crystal & symmetry & case & method & remark & result \\
\hline
CuTe(001) [Pmmn]/Ba$_{3}$V$_{2}$O$_{8}$(01$\bar{1}$2) [R$\bar{3}$m] interface & - & - & ML-r2SCAN+rVV10 with HSE06 band edges & this method failed a lab check & n-type barrier height 3.00 eV \\
C2/m Pt3Si(10-1) on P63mc BeO(10-10) & - & - & ML-r2SCAN+rVV10 with HSE06 band edges & this method failed a lab check & n-type barrier height 5.48 eV \\
Ca$_{12}$Ti$_{4}$Fe$_{8}$O$_{33}$ & I$\bar{4}$3m, no. 217 & - & ML-r²SCAN & - & rigidity modulus 68 GPa \\
Au$_{4}$In$_{3}$Sb(101) & P4$_{2}$/mnm, no. 136 & - & ML-RPBE & - & DFT-RPBE CO adsorption energy -0.08 eV \\
MgB2C2 & I4/mcm & Al on C's site, in the growth that favours it most & ML-r2SCAN with HSE06 band edges & further charges may be stable & defect formation energy at mid-gap 5.40 eV \\
Al$_{2}$Ga$_{4}$As$_{3}$P$_{3}$ & Pm, no. 6 & - & ML-r2SCAN and r2SCAN+rVV10 & - & high-frequency dielectric constant ε$_{∞}$ 9.2 \\
1L ZrNCl in contact with Pb(110) & - & - & ML-r2SCAN+rVV10 & - & rigid work of separation 0.31 J/m^2 \\
K$_{3}$YAc$_{2}$Te$_{6}$(010) & C2/m, no. 12 & - & ML-r2SCAN+rVV10 & - & ionization potential (IP) 4.56 eV \\
aluminium oxide & Cc, no. 9 & Br$_\text{O}$ defect & ML-HSE06 & further charges may be stable & (-/0) CTL above the VBM 5.31 eV \\
HgW$_{2}$SeS$_{3}$ & P2/m, no. 10 & V$_\text{W}$ defect, defect formation energy minimized over growth conditions & ML-r2SCAN with HSE06 band edges & further charges may be stable & defect formation energy at mid-gap 3.42 eV \\
amorphous (SnO$_{2}$)$_{0.51}$(SiO$_{2}$)$_{0.36}$(WO$_{3}$)$_{0.13}$ & - & - & ML-r2SCAN+rVV10 & a learned potential made the glass & formation energy -2.18 eV/atom \\
WRu$_{3}$In$_{2}$(151) & Cmmm, no. 65 & - & ML-r²SCAN & - & surface energy σ 1.81 J/m^2 \\